Approximate values: calculated results with some random noise added.

Method: approximate HSE06; property: pairing energy for neutral defects (positive means attraction); structure: a S–N defect pair (S(Si)–N(i)) in Si; value: 1.95 eV.
System: a vacancy–F defect pair (V(Si)–F(i)) in 4H-SiC (remark: v_Si–F_i can rearrange into a lower defect; v_Si can rearrange into a lower defect); functional: approximate HSE06; pairing energy for neutral defects (positive means attraction): 5.05 eV.
When a C–Ti defect pair (C(O)–Ti(Zr)) in m-ZrO2 is treated with approximate HSE06, the pairing energy for neutral defects (positive means attraction) is 0.91 eV.
For a Be–Li defect pair (Be(Ga)–Li(i)) in GaAs, we find the approximate HSE06 pairing energy for neutral defects (positive means attraction) to be about 1.71 eV.
The approximate HSE06 pairing energy for neutral defects (positive means attraction) for Ca on Y's site next to Hf on Y's site in cubic Y2O3 (Ia-3) is 4.97 eV.
The approximate HSE06 result for the pairing energy for neutral defects (positive means attraction) of Be on Al's site next to interstitial H in zinc-blende AlAs (F-43m) is about 2.12 eV.
System: a Si–Si defect pair (Si(As)–Si(B)) in c-BAs; functional: approximate HSE06; pairing energy for neutral defects (positive means attraction): 2.39 eV.
If you need the pairing energy for neutral defects (positive means attraction) for an O–Re defect pair (O(Se)–Re(W)) in 2H-WSe2 (remark: the donor level of Re_W is probably too deep), approximate HSE06 gives about -0.06 eV.
